Output of a DFT surrogate for possibly hypothetical materials

amorphous Ge–Si–As–Te (36 at.% Ge, 10 at.% Si, 27 at.% As and 27 at.% Te) by ML-HSE06 hybrid DFT (remark: a learned potential made the glass) -> estimated gap without tail states 1.41 eV
amorphous MgSiAlTiOx (Mg:Si:Al:Ti = 57:33:5:5) by ML-HSE06 hybrid DFT (remark: a learned potential made the glass) -> estimated gap with tail states 4.86 eV
amorphous Al-Sr-O-N (cation ratio Al:Sr = 66:34, N/(N+O) = 0.34) by ML-HSE06 hybrid DFT (remark: a learned potential made the glass) -> estimated gap with tail states 3.31 eV
amorphous Ge–Sb–Se (22 at.% Ge, 25 at.% Sb and 53 at.% Se) by ML-HSE06 hybrid DFT (remark: a learned potential made the glass) -> estimated gap without tail states 1.77 eV
amorphous Si–S (13 at.% Si and 87 at.% S) by ML-HSE06 hybrid DFT (remark: a learned potential made the glass) -> estimated gap without tail states 3.43 eV
amorphous As31Si18S42Te9 by ML-r2SCAN+D3 (remark: a learned potential made the glass) -> estimated gap without tail states 1.92 eV
amorphous ScAlMgOx (Sc:Al:Mg = 53:29:18) by ML-r2SCAN meta-GGA (remark: a learned potential made the glass) -> estimated gap with tail states 4.02 eV
amorphous silicon titanium oxide (Si0.8Ti0.2O2) by ML-r2SCAN meta-GGA (remark: a learned potential made the glass) -> estimated gap with tail states 3.79 eV
amorphous Ge–Si–Te (27 at.% Ge, 14 at.% Si and 59 at.% Te) by ML-HSE06 hybrid DFT (remark: a learned potential made the glass) -> estimated gap without tail states 1.39 eV
amorphous Al-Sr-La-Ti-O-N (cation ratio Al:Sr:La:Ti = 39:27:25:9, N/(N+O) = 0.31) by ML-r2SCAN meta-GGA (remark: a learned potential made the glass) -> estimated gap with tail states 2.58 eV
amorphous Ga–Sb–Te (35 at.% Ga, 4 at.% Sb and 61 at.% Te) by ML-HSE06 hybrid DFT (remark: a learned potential made the glass) -> estimated gap without tail states 1.61 eV
amorphous Ta–Ge–Te (22 at.% Ta, 4 at.% Ge and 74 at.% Te) by ML-HSE06 hybrid DFT (remark: a learned potential made the glass) -> estimated gap without tail states 1.44 eV
amorphous SiSrOx (Si:Sr = 62:38) by ML-r2SCAN meta-GGA (remark: a learned potential made the glass) -> estimated gap with tail states 4.30 eV
amorphous Ge–Sb–Se (25 at.% Ge, 22 at.% Sb and 53 at.% Se) by ML-HSE06 hybrid DFT (remark: a learned potential made the glass) -> estimated gap without tail states 1.77 eV
amorphous As15Sb58S27 by ML-HSE06 hybrid DFT (remark: a learned potential made the glass) -> estimated gap without tail states 1.37 eV
amorphous As–Te–Se (38 at.% As, 36 at.% Te and 26 at.% Se) by ML-r2SCAN+D3 (remark: a learned potential made the glass) -> estimated gap without tail states 1.21 eV
amorphous SiYMgOx (Si:Y:Mg = 83:12:5) by ML-r2SCAN meta-GGA (remark: a learned potential made the glass) -> estimated gap with tail states 4.80 eV
amorphous Ge–As (44 at.% Ge and 56 at.% As) by ML-r2SCAN+D3 (remark: a learned potential made the glass) -> estimated gap without tail states 1.30 eV
amorphous Ge–Si–As–Te (22 at.% Ge, 24 at.% Si, 22 at.% As and 32 at.% Te) by ML-HSE06 hybrid DFT (remark: a learned potential made the glass) -> estimated gap without tail states 1.51 eV
amorphous AlLaSrSiOx (Al:La:Sr:Si = 37:26:24:13) by ML-r2SCAN meta-GGA (remark: a learned potential made the glass) -> estimated gap with tail states 4.08 eV
amorphous Ga–Te–S (44 at.% Ga, 45 at.% Te and 11 at.% S) by ML-r2SCAN+D3 (remark: a learned potential made the glass) -> estimated gap without tail states 1.51 eV
amorphous SiSrMgOx (Si:Sr:Mg = 46:32:22) by ML-HSE06 hybrid DFT (remark: a learned potential made the glass) -> estimated gap with tail states 5.33 eV
amorphous Si-La-Ta-O-N (cation ratio Si:La:Ta = 80:15:5, N/(N+O) = 0.31) by ML-r2SCAN meta-GGA (remark: a learned potential made the glass) -> estimated gap with tail states 3.04 eV
amorphous Si72Al25Ti3 oxide by ML-r2SCAN meta-GGA (remark: a learned potential made the glass) -> estimated gap with tail states 3.66 eV